Surrogate-model predictions for possibly hypothetical materials (not simulated directly)

When bilayer Ga3Te2 is calculated with ML-r2SCAN+rVV10 (remark: this method failed a lab check), the work of separation is 0.288 J/m². When the (001) surface of Mg2Zr3Sn2 (I4/mmm) is calculated with ML-RPBE, the RPBE adsorption energy of H is 0.22 eV. When a (010)-oriented surface of Sr$_{2}$P$_{2}$O$_{7}$ (C2/m) is calculated with ML-r2SCAN+U+rVV10, the ionization potential (IP) is 5.24 eV. When Rb$_{3}$OsBr$_{2}$F$_{6}$ (I$\bar{4}$) is calculated with ML-HSE06, the predicted band gap is 2.72 eV.